Estimates, from a fitted model

For each compound: ML-estimated lattice constant c [ångströms]; ML-estimated point of fusion [kelvin]; ML-estimated bulk modulus [gigapascals]; ML-estimated thermal conductivity [W/(cm K)]; ML-estimated characteristic Debye temperature [kelvins]
DyCdAgP<sub>2</sub> [P-3m1, No. 164] 7.1 1400 71 0.0191 266
LiMgCoCl<sub>6</sub> [P4<sub>2</sub>/mnm, No. 136] 12.5 730 26 0.0172 263
Bi<sub>0.98</sub>Sb<sub>1.02</sub>Te<sub>3</sub> [R-3m, No. 166] 32.7 860 39 0.0121 163
La<sub>2</sub>V<sub>17</sub> [P6<sub>3</sub>/mmc, No. 194] 5.9 1600 120 0.075 320
MnH5C3NO4 [R-3] 10.0 600 29 0.0224 352
Zn2Ge2Se [I4/mmm] 18.0 890 53 0.059 255
SnGeO<sub>3</sub> [R-3, No. 148] 15.5 1200 28 0.106 318
K<sub>6</sub>MgTe<sub>4</sub> [P6<sub>3</sub>mc, No. 186] 8.6 1100 17 0.0089 165